Crystal & Symmetry & Theory & Remark & Estimated E_gap [eV] \\
\hline
Li6Lu2AlCd4Te4P5 & P-42_1m, tetragonal & ML-HSE06 & - & 1.94 \\
Fr6LaScSb4Se12 & I-42d, tetragonal & ML-HSE06 & - & 2.46 \\
NaSiB3 & R-3m, rhombohedral & ML-DD-r2SCANH & - & 3.11 \\
AgCo2InTe6 & C2, monoclinic & ML-HSE06 & - & 0.00 \\
CaTi5O11 & P2_1/c, monoclinic & ML-HSE06 & - & 4.32 \\
Na6HgS4 & P6_3mc, hexagonal & ML-DD-RSH-CAM with spin-orbit coupling & - & 3.57 \\
SrAlGa3HgAs5S4 & P-1, triclinic & ML-HSE06 & - & 1.42 \\
CoGa2Si2O8 & P2_1/c, monoclinic & ML-GW (G0W0@r2SCAN) & - & 4.58 \\
KRbCa3Al2F14 & P-1, triclinic & ML-HSE06 & - & 9.26 \\
Ga2Al2Hf3Ti2O16 & P1, triclinic & ML-HSE06 & - & 4.69 \\
SrCr(SeO3)2 & C2/c & ML-HSE06 & - & 3.42 \\
Y2Te2S & P3, trigonal & ML-HSE06 & - & 1.59 \\
AgAu6Zn2Al & P4/mmm & ML-HSE06 & - & 0.00 \\
Tl2FeCl2F2 & C2/m, monoclinic & ML-HSE06 & - & 3.18 \\
ZnCdGa3Se5 & Cmcm & ML-DD-r2SCANH with spin-orbit coupling & - & 1.86 \\
Sr3CdCu2O6 & Cm, monoclinic & ML-HSE06 & - & 2.86 \\
RbHf2Sb3O12 & R-3c & ML-DD-r2SCANH with spin-orbit coupling & - & 6.71 \\
Ba3ZrSnO6 & R-3c, rhombohedral & ML-HSE06 & - & 2.93 \\
RbSr2SmGaH11 & R3, rhombohedral & ML-HSE06 & 4f levels left out & 3.61 \\
C5H4O2 & Pna2_1, orthorhombic & ML-HSE06 & - & 3.95 \\
Am2Sc6Ti3Zn3O5 & P-1, triclinic & ML-HSE06 & - & 0.00 \\
RbMn2SbTe4 & P2/m, monoclinic & ML-HSE06 & - & 0.56 \\
Tl2Cd3Te4 & C2/c, monoclinic & ML-DD-RSH-CAM with spin-orbit coupling & - & 1.50 \\
La2SnS4 & R3, rhombohedral & ML-HSE06 & - & 2.26 \\